Surrogate-model predictions

ML-estimated r2SCAN predicts that Cr in interstitial configuration with charge 0 in monoclinic HfO2 has a migration barrier of 2.58 eV.
ML-estimated HSE06 gives Fe at a Ga site beside As on the Ga site in wurtzite GaN (space group P63mc) a binding energy of the neutral pair of 0.44 eV.